# A fitted model's guesses for known or invented materials

Compound  Symmetry  System  Method  Result
Zr4CuGe  P4/mcc  -  ML-r²SCAN  estimated band gap 0.0 eV
SrMg6Si2As2  R-3m  temperature: 300  ML-r²SCAN  mean lattice thermal conductivity with one isotope of each element at 300 K by the Boltzmann equation in r2SCAN 4 W/(m K)
(110) Al12TlSnF41 surface  Ima2  -  ML-r²SCAN  ionization potential 8.6 eV
MoMg2  C2/m  -  ML-r²SCAN  plasma frequency 3.7 eV